Machine-learning estimates, not calculations

quartz (SiO2) (P3221), B_Si substitutional defect paired with one Y atom in place of a host Si atom at nearest-neighbour distance; ML-predicted HSE06 (remark: shallow levels aren't counted); thermodynamic +1/0 level above the valence band 1.06 eV